Predictions of a model fitted to DFT for known or invented materials

## amorphous Se₇₆Si₁₃S₁₁
ML-r2SCAN+D3 results
remark: a learned potential made the glass
estimated band gap excluding tail states: 1.82 eV

## amorphous Se₄₁Ge₂₁S₂₁Ga₁₇
ML-hybrid DFT (HSE06) results
remark: a learned potential made the glass
estimated band gap excluding tail states: 2.39 eV

## amorphous Sc₂O₃-SiO₂-La₂O₃ (molar ratio 39.1:55.1:5.8)
ML-DFT (r2SCAN) results
remark: a learned potential made the glass
estimated band gap (tail states included): 4.29 eV

## amorphous Ge₅₉Te₁₈Sb₁₇Si₆
ML-r2SCAN+D3 results
remark: a learned potential made the glass
estimated band gap excluding tail states: 1.10 eV